Q: What does ML-r2SCAN+U give for Mg2BeF6 (Pnma)?
A: The m_h is 13.4 m0.

Task: estimate the ML-r2SCAN meta-GGA result for a crystalline Zr₃Nb/a-HfO₂ gate stack (remark: a learned potential made the glass; this method failed a lab check).
Answer: effective work function 3.59 eV

Q: What does ML-r2SCAN+U give for Ag₂Sr₄MnFePd₂V₆O₂₄ (C2)?
A: The predicted band-gap energy is 1.12 eV.

Task: estimate the ML-r2SCAN with HSE06's shift result for amorphous Ge55Sb18Te20Se7 (remark: a learned potential made the glass; this method failed a lab check).
Answer: predicted Tauc gap 0.31 eV